Approximate values from a learned model for real and hypothetical materials

Calculations on the point defect V(Hf) in SrY3HfN5 (strontium yttrium hafnium nitride) (C2/m) with ML-r2SCAN with HSE06 band edges (remark: further charges may be stable) yield a (0/-) level relative to the valence band maximum of 0.61 eV.
With ML-DFT-r2SCAN, we obtain for the point defect V(Si) (q = 0) in MgZr3Si2Pt15 (Cmmm) (Si-rich) a formation enthalpy of 2.46 eV.
Calculations on crystalline ZrAlC2 in contact with ZrO2, with 7 interfacial O atoms per nm² with ML-DFT-r2SCAN (remark: a learned potential made the glass) yield an unrelaxed work of separation of 2.94 J/m^2.
With ML-HSE06 + spin-orbit coupling, we obtain for the InP0.6875Sb0.3125/Al0.1875Ga0.8125Sb heterojunction, strained to GaSb (001) (remark: this method failed a lab check) a ΔEc (second layer relative to the first layer) of 0.65 eV.
Calculations on the (110) RbHP2O6 surface (C2/c) (from the bulk band edges) with ML-r2SCAN+U yield a VBM depth below vacuum of 7.73 eV.
With ML-DFT-HSE06, we obtain for Ca2CuPt3O8 (calcium copper platinum oxide) (Cm) a predicted energy gap of 1.11 eV.
With ML-DFT-r2SCAN, we obtain for the Nb-Zn-Fe-Mo compound Nb6Zn2FeMo3 (P4mm) an E_form of -0.05 eV per atom.
With ML-r2SCAN+rVV10, we obtain for a TiC(100)/HoMg(100) junction (remark: this method failed a lab check) an interfacial work of separation of 2.49 J/m^2.